VNi3Mo3Rh24 in No. 25 by ML-PBEsol + spin-orbit coupling => bulk resistivity at room temperature 31 micro-ohm cm
PtZn2 in Fm-3m by ML-PBEsol + spin-orbit coupling => bulk resistivity at room temperature 8 micro-ohm cm
Y8P4Se3 in No. 12 by ML-PBEsol + spin-orbit coupling => bulk resistivity at room temperature 37 micro-ohm cm
NiPt in No. 123 by ML-PBEsol => bulk resistivity at room temperature 4.4 micro-ohm cm
Sr2N in No. 166 by ML-r2SCAN => bulk resistivity at room temperature 12 micro-ohm cm
SrZr2 in No. 166 by ML-r2SCAN => bulk resistivity at room temperature 76 micro-ohm cm
YRuCo in No. 129 by ML-PBEsol => bulk resistivity at room temperature 46 micro-ohm cm
Sn2Sb3 in P-3m1 by ML-PBEsol => bulk resistivity at room temperature 28 micro-ohm cm